Surrogate-model predictions

Compound; Case; Functional; Result
zinc-blende CSi; Se_C-Ag_Si associate; surrogate HSE06; association energy (> 0 is attractive) for Fermi level at the valence band maximum 0.62 eV
2H-MoS2; vanadium in an interstitial position neighboring a Ba-for-Mo substitution; ML-predicted HSE06; association energy (> 0 is attractive) for Ba_Mo^{-} + vanadium_i^{2+} ⇌ (Ba_Mo-vanadium_i)^{+} 1.35 eV